Surrogate-model predictions

Within estimated HSE06, a P_O substitution paired with a Li atom at an interstitial site in β-Ga2O3 is found to have a binding energy at E_F = mid-gap of -0.07 eV. Within estimated HSE06, Mg on Ge's site next to Ti on Ge's site in α-quartz GeO2 is found to have a binding energy (positive if they attract) (between neutral defects) of 0.7 eV. Within ML-predicted HSE06, one Ge atom in place of a host Zr atom next to substitutional P on the Zr site in HfZrO4 in Pc (an ordered alloy) is found to have a binding energy (positive if they attract) (between neutral defects) of 0.69 eV. A nearest-neighbor pair of a Hf atom occupying a Ga site and a Hf_Ga substitution in wurtzite GaN was studied in ML-predicted HSE06, where its binding energy associated with Hf_Ga(+1) + Hf_Ga(+1) → Hf_Ga–Hf_Ga(+2) equals -0.37 eV. The Re_Hf-Sn_Hf complex in monoclinic HfO2 in P21/c was studied in ML-estimated HSE06, where its binding energy, neutral complex from neutral partners equals 0.01 eV. An interstitial F atom and Ba at a site normally held by Zn on neighbouring sites in wurtzite ZnO was studied in surrogate HSE06, where its binding energy of the neutral pair equals 0.64 eV. Barium at a magnesium site paired with a N_i interstitial in rock-salt MgO was studied in ML-HSE06, where its fixed-charge binding energy for Ba_Mg(0) + N_i(0) → Ba_Mg–N_i(0) equals 0.21 eV. Within ML-predicted HSE06, a complex of C substituting for O and a Cr atom at an interstitial site in monoclinic ZrO2 is found to have a complex binding energy with E_F at the host's own trapped hole's level of -3.21 eV. Within ML-predicted HSE06, C on N's site next to Zr on B's site in h-BN in P63/mmc is found to have a fixed-charge binding energy for C_N(-1) + Zr_B(0) → C_N–Zr_B(-1) of 0.49 eV. The nearest-neighbour configuration of one Ca atom in place of a host C atom and an extra H atom between lattice sites in 4H-SiC was studied in ML-estimated HSE06, where its binding energy for Ca_C(0) + H_i(-1) → Ca_C–H_i(-1) equals 2.4 eV. Within surrogate HSE06, Cd substituting for Si immediately neighbouring the Mg-on-Si substitution in alpha-quartz SiO2 in P3221 is found to have a defect-pair binding energy for Cd_Si(-1) + Mg_Si(0) → Cd_Si–Mg_Si(-1) of 2.57 eV. The 1NN complex of substitutional Ba on the W site with substitutional Re on the W site in 2H-WS2 in P63/mmc was studied in surrogate HSE06, where its binding energy (Fermi level at mid-gap) equals 1.06 eV. Within surrogate HSE06, the C_O-Sb_Ti pair in rutile TiO2 is found to have an equilibrium binding energy at the host's own trapped hole's level of -0.24 eV. Substitutional N on the O site and substitutional Ga on the Al site side by side in θ-Al2O3 was studied in estimated HSE06, where its energy gain upon Ga_Al(0) + N_O(+1) → Ga_Al–N_O(+1) equals 0.02 eV. Within estimated HSE06, the nearest-neighbour configuration of substitutional Be on the In site and a single F interstitial in bixbyite In2O3 is found to have a complex binding energy with E_F at the conduction band's bottom of -0.22 eV. W substituting for Ga paired with S at a site normally held by As at nearest-neighbour distance in zinc-blende GaAs in F-43m was studied in ML-predicted HSE06, where its stabilization energy of the pair in S_As(+1) + W_Ga(+1) → S_As–W_Ga(+2) equals 0.01 eV.